# Learned estimates of DFT results

Within ML-r²SCAN, Mg2P3Cl in No. 15 is found to have a Debye temp. (from avg. phonon frequency) of 483 K.
Bi4PdNi3Ti2Zr in No. 6 was studied in ML-r²SCAN, where its Debye temp. (from avg. phonon frequency) equals 279 K.
Within ML-r²SCAN, Co3SnC in Pm-3m is found to have a Debye temp. (from avg. phonon frequency) of 494 K.
Within ML-r²SCAN, WSeO4 in No. 9 is found to have a Debye temp. (from avg. phonon frequency) of 708 K.
Hf4Co7Ge6 in Im-3m was studied in ML-r²SCAN, where its Debye temp. (from avg. phonon frequency) equals 360 K.
Within ML-r²SCAN, KSeOF3 in No. 4 is found to have a Debye temp. (from avg. phonon frequency) of 511 K.
SrCaSi in No. 62 was studied in ML-r²SCAN, where its Debye temp. (from avg. phonon frequency) equals 288 K.
Y3LaS6 in P21/m was studied in ML-r²SCAN, where its Debye temp. (from avg. phonon frequency) equals 364 K.
Within ML-r²SCAN, VPrO4 in No. 88 is found to have a Debye temp. (from avg. phonon frequency) of 721 K.
Hf2Cu2SrO7 in No. 44 was studied in ML-r²SCAN, where its Debye temp. (from avg. phonon frequency) equals 607 K.
Within ML-r²SCAN, TaDyO4 in No. 2 is found to have a Debye temp. (from avg. phonon frequency) of 692 K.
Within ML-r2SCAN+U, V3RhZn2O8 in No. 148 is found to have a Debye temp. (from avg. phonon frequency) of 712 K.
Within ML-r²SCAN, Ca2MnSe3 in Cmcm is found to have a Debye temp. (from avg. phonon frequency) of 279 K.
Mg3Te2O in No. 71 was studied in ML-r2SCAN+rVV10, where its Debye temp. (from avg. phonon frequency) equals 383 K.
C26H40FeN2O2 in No. 2 was studied in ML-r²SCAN, where its Debye temp. (from avg. phonon frequency) equals 2153 K.
Within ML-r²SCAN, SrP10 in No. 36 is found to have a Debye temp. (from avg. phonon frequency) of 520 K.
Within ML-r2SCAN+rVV10, FrCsPH in No. 156 is found to have a Debye temp. (from avg. phonon frequency) of 539 K.
Within ML-r2SCAN+rVV10, Ca16AgSb9SF4 in P21 is found to have a Debye temp. (from avg. phonon frequency) of 292 K.
Within ML-r²SCAN, AuTi2N MAX phase is found to have a Debye temp. (from avg. phonon frequency) of 538 K.
MgZnSn2As4 in I-4 was studied in ML-r2SCAN+rVV10, where its Debye temp. (from avg. phonon frequency) equals 320 K.
HfRbYS4 in No. 74 was studied in ML-r²SCAN, where its Debye temp. (from avg. phonon frequency) equals 349 K.
CrMnTl3O8 in No. 69 was studied in ML-r²SCAN, where its Debye temp. (from avg. phonon frequency) equals 617 K.
BiY3Sb2S9 in No. 11 was studied in ML-r2SCAN+rVV10, where its Debye temp. (from avg. phonon frequency) equals 349 K.
Within ML-r²SCAN, MnSb2 in No. 15 is found to have a Debye temp. (from avg. phonon frequency) of 232 K.